# Values estimated by a neural network for possibly hypothetical materials (not first-principles results)

[an ML model of a learned potential] amorphous Si77Y17Ta6 oxide: density = 2.97 g/cm³
[an ML model of a learned potential] melt-quenched amorphous La0.55Si0.3Al0.15O0.986N0.443: density = 5.05 g/cm³
[an ML model of a learned potential] melt-quenched amorphous 68Al2O3·32Y2O3: density = 3.76 g/cm³
[an ML model of a learned potential] amorphous Ti43Si34Sc23 oxide: density = 3.37 g/cm³
[an ML model of a learned potential] amorphous Al65Ta35 oxide: density = 4.98 g/cm³
[an ML model of a learned potential] melt-quenched amorphous Ge24As14Te47Se15: density = 4.99 g/cm³
[an ML model of a learned potential] melt-quenched amorphous Si15As9Se76: density = 3.65 g/cm³
[an ML model of a learned potential] melt-quenched amorphous Si0.79La0.16Ti0.05O1.396N0.349: density = 3.19 g/cm³